ML-r2SCAN+rVV10 predicts that AgNS2 (Pm) has a shear elastic modulus of 7.3 GPa.

ML-PBEsol predicts that Ni4Lu2Ge5 (R-3m, rhombohedral) has a shear elastic modulus of 57 GPa.

ML-r2SCAN+rVV10 gives Sr2GaGeAs (P21/m, monoclinic) a shear elastic modulus of 21.9 GPa.

ML-r2SCAN+rVV10 gives LiBe4P3 (Cmcm) a shear elastic modulus of 58 GPa.